Output of a DFT surrogate for materials that may not exist.

ML-r2SCAN run on amorphous Sb70Se19Ta11 (remark: a learned potential made the glass) finished: static dielectric constant ε_0 = 38
ML-r2SCAN run on glassy Ge16.7Al12.8Sn6O64.5 (remark: a learned potential made the glass) finished: static dielectric constant ε_0 = 9
ML-r2SCAN run on amorphous Ca50Ba50 oxynitride with 36% N (remark: a learned potential made the glass) finished: static dielectric constant ε_0 = 18
ML-r2SCAN run on glassy In24.2Sn7La5.5Mg2.3O60.9 (remark: a learned potential made the glass) finished: static dielectric constant ε_0 = 17
ML-r2SCAN run on glassy Hf28.9Zr3.2Sc2.1Y1.1O56.3N8.4 (remark: a learned potential made the glass) finished: static dielectric constant ε_0 = 21
ML-r2SCAN run on glassy SiN0.786 (mass density 2.551 g cm⁻³) (remark: a learned potential made the glass) finished: static dielectric constant ε_0 = 11
ML-r2SCAN run on glassy Al13.8Ta13.5Pb9.1O63.6 (remark: a learned potential made the glass) finished: static dielectric constant ε_0 = 15
ML-r2SCAN run on glassy germanium-silicon-tellurium-selenium (56 at.% Ge, 4 at.% Si, 24 at.% Te and 16 at.% Se) (remark: a learned potential made the glass) finished: static dielectric constant ε_0 = 24